{"compound": "ZrZn5As2O10", "space_group": "P1", "system": "at 300 K", "method": "ML-r2SCAN", "monoisotopic lattice thermal conductivity [W/(m K)]": 2.4}
{"compound": "KNaGa2Ti4O12", "space_group": "P2_1/m", "system": "(013) face", "method": "ML-r2SCAN", "ionization potential (IP) [eV]": 6.3}
{"compound": "non-crystalline silicon tantalum aluminum oxynitride (Ta/(Si+Ta+Al) = 0.15, Al/(Si+Ta+Al) = 0.06, N/(N+O) = 0.35)", "method": "an ML model of a learned potential", "volumetric mass density [g cm⁻³]": 3.5}
{"compound": "Mn6Nb4Mo4Ru3", "space_group": "C2/m", "system": "(310) surface", "method": "ML-r2SCAN", "work function φ [eV]": 4.3}
{"compound": "Ca4S3Se", "space_group": "R3m", "method": "an ML model of a calculation of effective masses (r²SCAN on HSE06's structure, without spin-orbit coupling)", "mean hole effective mass mh* [mₑ]": 3.1}
{"compound": "Hf2MnIn", "space_group": "P4/mmm", "method": "ML-r2SCAN", "ΔHf [eV per atom]": -0.1}
{"compound": "PtF4 (100) grown on ZnSiO3 (100)", "method": "ML-r²SCAN+rVV10", "remark": "this method failed a lab check", "work of separation W_sep [J/m^2]": 0.9}
{"compound": "two-layer TaSe2Br2", "method": "ML-r²SCAN+rVV10", "remark": "this method failed a lab check", "ideal work of separation [J/m^2]": 0.23}
{"compound": "Sr2Pd3GaTl2In2", "space_group": "Pm", "system": "(010) face", "method": "an ML model of the study of adsorption in HSE06 (starting from r²SCAN's structures)", "E_ads(N) from HSE06 [eV]": 0.8}
{"compound": "Sn5Te7", "space_group": "P-3m1", "system": "(0001) face", "method": "ML-r2SCAN", "O adsorption energy (r2SCAN) [eV]": 1.7}
{"compound": "Sr3CdIn2Bi6Se16", "space_group": "R3", "method": "ML-r²SCAN+rVV10", "electron band mass [mₑ]": 0.3}
{"compound": "SbH4Na2Tl3Be2InScF14", "space_group": "P1", "method": "ML-r2SCAN", "electronic part of the relative permittivity at the r²SCAN level": 3.0}
{"compound": "SrxPb1−xZrO3 (x = 0.5)/PbTiO3 heterojunction, pseudomorphic on PbHfO3(001)", "method": "an ML model of a dielectric-dependent hybrid + SOC", "remark": "this method failed a lab check", "VBO (Sr0.5Pb0.5ZrO3 relative to PbTiO3) [eV]": -0.2}
{"compound": "In0.0625Al0.5625Ga0.375Sb/GaSb on Zn0.9375Mg0.0625Te(110)", "method": "ML-HSE06 + SOC", "remark": "this method failed a lab check", "VBO (In0.0625Al0.5625Ga0.375Sb relative to GaSb) [eV]": -0.2}
{"compound": "Cd2Zn3O5", "space_group": "Pmn21", "system": "Cd and Zn on each other's sites, charge: 0", "method": "ML-r2SCAN", "ΔE for site exchange of a nearby atom pair [eV]": 0.0}
{"compound": "amorphous Ta66Ga34 oxide", "method": "ML-r²SCAN+rVV10", "remark": "a learned potential made the glass", "volumetric mass density [g cm⁻³]": 6.8}